Estimated by a model fitted to DFT

| formula | space group | system | method | result |
|---|---|---|---|---|
| hexagonal La2O3 | P-3m1 | one Ni atom in an interstitial position next to the Cu_La substitutional defect | ML-HSE06 | binding energy (positive if they attract) (Cu_La(0) + Ni_i(+3) → Cu_La–Ni_i(+3)) 1.22 eV |
| wurtzite AlN | P63mc | nearest-neighbour pair of the K_i defect and the Ga_Al substitutional defect | surrogate HSE06 | association energy for Ga_Al(0) + K_i(+1) → Ga_Al–K_i(+1) 0.1 eV |
| rutile GeO2 | - | complex of hafnium replacing a germanium atom and a titanium atom occupying a germanium site | ML-estimated HSE06 | neutral binding energy 0.1 eV |
| β-Ga2O3 | - | I on the O sublattice and the Cl-on-O substitution side by side | ML-predicted HSE06 | binding energy of the pair in charge state +4 -0.6 eV |